Surrogate-model predictions for materials that may not exist.

| compound | symmetry | case | theory | remark | result |
|---|---|---|---|---|---|
| BaGe$_{0.25}$Hf$_{0.75}$O$_{3}$/NaSbO$_{3}$ interface on LaAl$_{0.5}$Y$_{0.5}$O$_{3}$(001) | - | - | an ML model of a dielectric-dependent hybrid + SOC | this method failed a lab check | electron barrier from the first layer into the second -3.3 eV |
| CaMn(SeO4)2 | R-3 | (2-1-112) surface, from the bulk band edges | ML-r2SCAN+U | - | ionization energy 7.3 eV |
| Sr$_{6}$V$_{12}$Zn$_{15}$Pd$_{4}$ | Pa$\bar{3}$, #205 | - | ML-r2SCAN | - | phonon-limited resistivity at 300 K 142 μΩ cm |
| amorphous Te$_{40}$In$_{33}$Se$_{27}$ | - | - | ML-r2SCAN+rVV10 | a learned potential made the glass | density 5.6 g/cm³ |
| MgHf2Ga2 | R3m | - | ML-r2SCAN | - | shear modulus 62 GPa |
| DyNiGe (101) | Pnma, #62 | - | ML-RPBE | - | adsorption energy of CO by RPBE -1.7 eV |
| MgSiAsP (110) | I2$_{1}$2$_{1}$2$_{1}$, #24 | from the bulk band edges | ML-r2SCAN | - | ionization energy 5.4 eV |
| NaGd$_{4}$Pu$_{2}$O$_{14}$ | P$\bar{1}$, #2 | - | ML-r2SCAN | - | estimated band gap 1.0 eV |
| amorphous Sb$_{30}$Te$_{70}$ | - | - | ML-r2SCAN with HSE06's shift | a learned potential made the glass; this method failed a lab check | estimated Tauc gap 0.6 eV |
| C$_{3}$H$_{12}$NNaO$_{8}$As$_{2}$ | P$\bar{1}$, #2 | - | ML-r2SCAN+rVV10 | - | bulk modulus 29 GPa |
| Pm-3m ScPd3(110) on F-43m InAs(110) | - | - | ML-r2SCAN+rVV10 | this method failed a lab check | work of separation 2.4 J/m² |
| ScPd$_{3}$/Si(111) | - | - | ML-r2SCAN with HSE06 band edges | this method failed a lab check | electron barrier 0.6 eV |